{"formula": "wurtz-stannite CdAg₂GeS₄", "case": "neutral V_S defect, S-rich", "xc": "ML-r2SCAN", "formation enthalpy [eV]": 1.87}
{"formula": "tetragonal CsH₂PO₃ (cesium dihydrogen phosphite)", "sg": "P4₂/m", "case": "(201) facet, from the bulk band edges", "xc": "ML-r2SCAN", "IP [eV]": 6.75}
{"formula": "cubic TiGe (110) surface", "sg": "Fm-3m", "xc": "ML-r2SCAN", "surface energy γ [J/m²]": 1.16}
{"formula": "Si₀.₈₃Ta₀.₁₇O₂.₀₈ glass", "xc": "ML-HSE06", "remark": "a learned potential made the glass", "estimated energy gap including band tails [eV]": 5.60}
{"formula": "rhombohedral AuLaO₂ (01-12) surface", "sg": "R-3m", "xc": "an ML model of the study of adsorption in HSE06 (starting from r2SCAN+rVV10's structures)", "adsorption energy E_ads of CO calculated with the HSE06 hybrid functional [eV]": -0.27}
{"formula": "monoclinic Li₂HPaO₃·H₂O", "sg": "P2₁/c", "case": "V_Li defect", "xc": "ML-HSE06", "remark": "further charges may be stable", "trap level E_t − E_v (−/0) [eV]": 0.91}
{"formula": "amorphous Al68Hf18Y14 oxynitride with 44% N", "xc": "ML-r2SCAN with HSE06's shift", "remark": "a learned potential made the glass; this method failed a lab check", "estimated Tauc bandgap E_g [eV]": 4.05}
{"formula": "benitoite-type MgKP₃O₉", "case": "N_O defect", "xc": "ML-r2SCAN with HSE06 band edges", "remark": "further charges may be stable", "trap level E_t − E_v (−/0) [eV]": 2.38}
{"formula": "Zr₀.₆₁Zn₀.₃₉O₁.₆₁ glass", "xc": "ML-r2SCAN+rVV10", "remark": "a learned potential made the glass", "energy of formation from the elements [eV atom⁻¹]": -3.04}
{"formula": "Zn(0001) on SrO(001) (rock salt structure)", "xc": "ML-r2SCAN+rVV10", "remark": "this method failed a lab check", "reversible work per unit area to separate the interface into two free surfaces [J/m²]": 0.81}
{"formula": "Be15WS16", "sg": "I-43m", "case": "temperature: 300", "xc": "ML-r2SCAN+rVV10", "average LTC at 300 K excluding isotope scattering, from r2SCAN Boltzmann transport calculations [W m⁻¹ K⁻¹]": 32.1}
{"formula": "β-Ga2O3/β-In0.5Ga1.5O3 on β-In0.5Ga1.5O3(−201)", "xc": "an ML model of a dielectric-dependent hybrid + spin-orbit coupling", "remark": "this method failed a lab check", "VBO (β-Ga₂O₃ relative to β-In₀.₅Ga₁.₅O₃) [eV]": -0.13}